Estimated by a model fitted to DFT

When a TaB₂ (10-11)/hexagonal Co (0001) junction is calculated with ML-r2SCAN+rVV10, the interfacial work of separation is 4.36 J/m².

When a CrB₄ (101)/Cu₂CdSnS₄ (001) junction is calculated with ML-r2SCAN+rVV10 (remark: this method failed a lab check: work of separation), the interfacial work of separation is 1.18 J/m².

When a Nb (110)/AgYTe₂ (001) junction is calculated with ML-r2SCAN+rVV10 (remark: this method failed a lab check: work of separation), the interfacial work of separation is 1.77 J/m².

We ran ML-r2SCAN+rVV10 on a Pb (111)/C54-type TiSi₂ (111) stack (remark: this method has passed no lab check, and failed one on pairs that react) and found that its interfacial work of separation is 0.97 J/m².